Machine-learning estimates, not calculations

ML-r²SCAN+rVV10 gives the WC(10-10) [P-6m2]/Pt5Se4(001) [P21/c] interface a work of separation per unit area of 1.7 J/m2.
ML-r²SCAN+rVV10 predicts that the LaSF(101) [P4/nmm]/Te(10-10) [P3121] interface has a work of separation per unit area of 0.3 J/m2.
ML-r²SCAN+rVV10 gives P63/mmc Pm(0001) on Pm-3m ScAl3(111) a work of separation per unit area of 2.3 J/m2.
ML-r²SCAN+rVV10 predicts that the Ni2Si(101) [Pnma]/Si(110) [Fd-3m] interface (remark: this method failed a lab check: work of separation) has a work of separation per unit area of 3.2 J/m2.
ML-r²SCAN+rVV10 gives the Zr5Al3C(10-11) [P63/mcm]/Pa(101) [I4/mmm] interface a work of separation per unit area of 3.5 J/m2.
ML-r²SCAN+rVV10 gives Pm-3m Ti3InN(111) on Fm-3m Co(100) a work of separation per unit area of 4.6 J/m2.
ML-r²SCAN+rVV10 gives the BaMoO3(100) [Pm-3m]/GaAs(100) [F-43m] interface (remark: this method failed a lab check: work of separation) a work of separation per unit area of 1.6 J/m2.
ML-r²SCAN+rVV10 gives the MnPd(110) [P4/mmm]/GaP(110) [F-43m] interface (remark: this method failed a lab check: work of separation) a work of separation per unit area of 1.9 J/m2.
ML-r²SCAN+rVV10 gives the Ti(10-11) [P63/mmc]/RbDyO2(10-14) [R-3m] interface (remark: this method failed a lab check: work of separation) a work of separation per unit area of 1.9 J/m2.
ML-r²SCAN+rVV10 gives the BiAlO3(11-20) [R3c]/HgF2(110) [Fm-3m] interface a work of separation per unit area of 1.9 J/m2.
ML-r²SCAN+rVV10 predicts that the GaO2H(100) [Pnma]/SrMg2N2(10-11) [P-3m1] interface has a work of separation per unit area of 1.3 J/m2.
ML-r²SCAN+rVV10 predicts that P6/mmm LaZn5(0001) on P63/mmc Li3P(0001) (remark: this method failed a lab check: work of separation) has a work of separation per unit area of 1.1 J/m2.
ML-r²SCAN+rVV10 gives the HfSi2(010) [Cmcm]/LaMg2(110) [Fd-3m] interface a work of separation per unit area of 2.5 J/m2.
ML-r²SCAN+rVV10 gives Ti2N(101) (anti-rutile type) covered by Cd(0001) (remark: this method has passed no lab check, and failed one on pairs that react) an interface separation energy of 2.1 J/m2.
ML-r²SCAN+rVV10 gives P63/mmc Ru(0001) on P4/mmm PdHg(110) a work of separation per unit area of 3 J/m2.
ML-r²SCAN+rVV10 predicts that TaB(101) (CrB type) covered by NiAl(110) (remark: this method has passed no lab check, and failed one on pairs that react) has an interface separation energy of 3.5 J/m2.